Estimated by a model fitted to DFT

Within ML-estimated r2SCAN+rVV10, a Ru(10-11) (P63/mmc)/Bi(01-12) (R-3m) junction is found to have a work of separation of 2.89 J/m².
a Ti(10-10) (P63/mmc)/Y2BiO2(101) (I4/mmm) junction was studied in ML-estimated r2SCAN+rVV10, where its work of separation equals 2.69 J/m².
Within ML-estimated r2SCAN+rVV10, a MgAg(111) (Pm-3m)/CoSi2(111) (Fm-3m) junction is found to have a work of separation of 2.1 J/m².
Within ML-estimated r2SCAN+rVV10, a Ca(111) (Fm-3m)/LaSn3(100) (Pm-3m) junction is found to have a work of separation of 1.9 J/m².
Within ML-estimated r2SCAN+rVV10, an In(101) (I4/mmm)/CaNb2O6(010) (Pbcn) junction (remark: this method failed a lab check: work of separation) is found to have a work of separation of 0.51 J/m².
Within ML-estimated r2SCAN+rVV10, a Co2B(101) (I4/mcm)/CaAg(010) (Cmcm) junction is found to have a work of separation of 2.37 J/m².
a NiB(110) (Cmcm)/CaTi2O4(001) (Cmcm) junction was studied in ML-estimated r2SCAN+rVV10, where its work of separation equals 2.01 J/m².
a Sc3InN(110) (Pm-3m)/NbIr3(110) (Pm-3m) junction was studied in ML-estimated r2SCAN+rVV10, where its work of separation equals 3.97 J/m².